Properties predicted by machine learning

Compound	Space group	Functional	Direction-averaged phonon thermal conductivity of the isotopically pure crystal at room temperature from the Boltzmann transport equation with r2SCAN [W m⁻¹ K⁻¹]
monoclinic Zn2Sn2SbAs3	C2	ML-r²SCAN+rVV10	13.5